amorphous Ti39Hf37Al24 oxide by ML-r²SCAN (remark: a learned potential made the glass) → static dielectric constant 19.4
melt-quenched amorphous Sn0.75H0.25 (mass density 1.936 g cm⁻³) by ML-r²SCAN (remark: a learned potential made the glass) → static dielectric constant 20.0
melt-quenched amorphous P2O5-TeO2 (37 mol% P2O5, balance TeO2) by ML-r²SCAN (remark: a learned potential made the glass) → static dielectric constant 13.9
amorphous Sn72Zn22Zr6 oxide by ML-r²SCAN (remark: a learned potential made the glass) → static dielectric constant 15.1